crystal & functional & remark & density [g/cm³] \\
\hline
amorphous Co68P26Cr6 & ML-r2SCAN & a learned potential made the glass & 7.7 \\
amorphous Ti42Zr32S26 oxynitride with 50% N & ML-r2SCAN+rVV10 & a learned potential made the glass & 4.5 \\